However they are worded, all statements below give machine-learned estimates of the named method's results, not calculations or measurements. Some random noise has been added.

Result for a complex of one vacancy and three Si on adjoining lattice sites in Ge (Fd-3m) after capturing the Na_i defect, estimated HSE06 level, trap binding energy (last interstitial only, all species neutral, positive if trapped): about 1.27 eV.
Estimated HSE06 puts the defect-pair binding energy (all species neutral, positive for attraction) for the nearest-neighbour pair of the Sn-on-Ge substitution and an extra O atom between lattice sites in Ge (Fd-3m) at about -0.09 eV.
At the estimated HSE06 level, the binding energy of the added interstitial for the defect in Si made by adding a single Co interstitial to the vacancy-dopant cluster Al3V (remark: all defects neutral) is 1.8 eV.
Within estimated HSE06, the total association energy (energy released when the vacancy and all dopants come together, all species neutral) for the N3SnV complex in germanium comes to 5.69 eV.
The neutral complex binding energy that estimated HSE06 assigns to the nearest-neighbour configuration of substitutional Pt and a single Cr interstitial in germanium is 1.7 eV.
Estimated HSE06 | an extra F atom between lattice sites held at the dopant-decorated vacancy Zn4V in Si (remark: all defects neutral) | binding energy of the added interstitial | 2.9 eV
According to estimated HSE06, the capture energy (drop in energy on adding one neutral interstitial to the neutral cluster) for a single Ta interstitial held at a monovacancy with one Al substituted in its first shell in silicon equals 2.1 eV.
